ML-r²SCAN gives tetragonal Sc4Pd15Bi (115) in P4/mmm an adsorption energy E_ads of N at the r2SCAN level of 0.05 eV. an ML model of the study of adsorption in HSE06 (starting from r2SCAN's structures) gives monoclinic Al14Fe4Pd2Au (10-1) in Pm a C adsorption energy (HSE06) of 2.51 eV. an ML model of the study of adsorption in HSE06+D4 (starting from r2SCAN's structures) gives the (10-10) surface of Ti3ON2 in P-3m1 an E_ads of OH (HSE06+D4) of -2.21 eV. ML-r²SCAN predicts that orthorhombic V5Ge4 (010) in Pnma has an adsorption energy E_ads of S at the r2SCAN level of -2.35 eV. ML-r²SCAN gives the (001) surface of CoGeP2 in I-42d an adsorption energy E_ads of F at the r2SCAN level of -0.71 eV. ML-r²SCAN gives tetragonal CeHf2Mg10Si4C (001) in P4/mmm an adsorption energy E_ads of H at the r2SCAN level of -0.32 eV. an ML model of the study of adsorption in HSE06 (starting from r2SCAN+rVV10's structures) predicts that monoclinic Ba4HfTi2O10 (012) in P21 has an O adsorption energy (HSE06) of 1.99 eV. an ML model of the study of adsorption in HSE06 (starting from r2SCAN+rVV10's structures) predicts that the (0001) surface of GaAsHBr in P3m1 has a CO adsorption energy (HSE06) of -0.04 eV. ML-r²SCAN predicts that tetragonal ScRuSi (001) in I4/mmm has a ΔE_ads(CO) at the r²SCAN level of -1.27 eV. an ML model of the study of adsorption in HSE06+D4 (starting from r2SCAN's structures) predicts that orthorhombic PbSc2O4 (001) in Cmcm has an E_ads of H2O (HSE06+D4) of -0.80 eV. ML-RPBE gives trigonal AgV2S4 (10-12) in P3m1 a RPBE-calculated hydrogen adsorption energy ΔE_H* of -0.15 eV. ML-RPBE predicts that orthorhombic NiSnSi (210) in Pnma has a RPBE-calculated hydrogen adsorption energy ΔE_H* of -0.08 eV. ML-RPBE gives orthorhombic SnNi4Si (110) in Cmmm a RPBE-calculated carbon adsorption energy ΔE_C* of 2.55 eV. ML-RPBE predicts that hexagonal La2In12Zn7 (21-30) in P-6 has a RPBE-calculated carbon adsorption energy ΔE_C* of 3.24 eV. an ML model of the study of adsorption in HSE06 (starting from r2SCAN's structures) predicts that the (011) surface of Y5ScB6Ru9 in Fmmm has a H adsorption energy (HSE06) of -1.11 eV. an ML model of the study of adsorption in HSE06+D4 (starting from r2SCAN's structures) gives rhombohedral Hf3MgGe6Ru (01-12) in R3m an O adsorption energy (HSE06+D4) of -1.56 eV. ML-RPBE gives the (001) surface of Hf2AlGe in Amm2 a RPBE-calculated hydrogen adsorption energy ΔE_H* of -0.45 eV. an ML model of the study of adsorption in HSE06+D4 (starting from r2SCAN's structures) gives rhombohedral PbZrMoO6 (10-17) in R3m an E_ads of OH (HSE06+D4) of 1.35 eV. ML-RPBE predicts that the (10-18) surface of RuWN2 in P63/mmc has a RPBE-calculated sulfur adsorption energy ΔE_S* of -1.88 eV. ML-RPBE predicts that the (310) surface of LaNb in Pm-3m has a RPBE-calculated hydrogen adsorption energy ΔE_H* of -0.70 eV. ML-r²SCAN gives the (0001) surface of MoNb2AlB8 in P6/mmm an adsorption energy E_ads of S at the r2SCAN level of -1.85 eV. ML-RPBE predicts that hexagonal Ir2Si (0001) in P-62m has a RPBE-calculated oxygen adsorption energy ΔE_O* of 0.43 eV. ML-RPBE predicts that orthorhombic MnCoRu6 (100) in Pmm2 has a RPBE-calculated chlorine adsorption energy ΔE_Cl* of -1.23 eV. an ML model of the study of adsorption in HSE06+D4 (starting from r2SCAN+rVV10's structures) predicts that tetragonal Ga2GeTe (110) in I-42d has an O adsorption energy (HSE06+D4) of 0.37 eV. ML-RPBE gives tetragonal SrAu2ZnSi (001) in P4/nmm a RPBE-calculated hydrogen adsorption energy ΔE_H* of -0.05 eV. an ML model of the study of adsorption in HSE06 (starting from r2SCAN's structures) predicts that trigonal RaBi2O6 (0001) in P-31m has a H adsorption energy (HSE06) of -1.15 eV. an ML model of the study of adsorption in HSE06+D4 (starting from r2SCAN+D4's structures) gives tetragonal Hg5In2S8 (118) in I-4m2 an E_ads of CO (HSE06+D4) of -0.27 eV. an ML model of the study of adsorption in HSE06+D4 (starting from r2SCAN+rVV10's structures) predicts that cubic Cu2HfIn (110) in Fm-3m has an O adsorption energy (HSE06+D4) of -2.26 eV. an ML model of the study of adsorption in HSE06 (starting from r2SCAN+rVV10's structures) predicts that monoclinic Fe10Ag9Pt6 (100) in C2/c has a S adsorption energy (HSE06) of -1.24 eV. ML-r²SCAN predicts that triclinic LaVSe4 (2-21) in P-1 has a ΔE_ads(CO) at the r²SCAN level of -0.47 eV. an ML model of the study of adsorption in HSE06 (starting from r2SCAN's structures) predicts that orthorhombic KTa2Mo2B8N16 (001) in Cmcm has a N adsorption energy (HSE06) of 2.84 eV. an ML model of the study of adsorption in HSE06+D4 (starting from r2SCAN's structures) predicts that rhombohedral Ag4InP10 (11-20) in R3m has a H adsorption energy (HSE06+D4) of -0.60 eV.